Estimated by a model fitted to DFT

We ran ML-r²SCAN+rVV10 on Pm-3m YPt3(111) on R-3m NiCl2(0001) (remark: this method failed a lab check: work of separation) and found that its interfacial work of separation is 0.6 J/m2.